Neural-network predictions for real and hypothetical materials.

Ni2Ga5InSc2Mg9 (I-4) | ML-DFT-r2SCAN | formation energy: -0.24 eV per atom
PaK3Se8 (P-1) | ML-r2SCAN+rVV10 | formation energy: -1.09 eV per atom
BiSc3O6 (P2_1/c) | ML-DFT-r2SCAN | formation energy: -3.13 eV per atom
AcK2Br5 (Pnma) | ML-r2SCAN+rVV10 | formation energy: -2.22 eV per atom